# Values estimated by a neural network for real and hypothetical materials (not first-principles results)

[ML-r²SCAN with HSE06 band edges] Pb5ZrTi4O15 (Cmm2), Al on Zr's site (remark: further charges may be stable): (0/-) CTL above the VBM = 0.16 eV
[ML-r²SCAN with HSE06's shift] (SiO2)0.684(Ta2O5)0.224(Al2O3)0.092 glass (remark: a learned potential made the glass; this method failed a lab check): estimated Tauc gap = 5.12 eV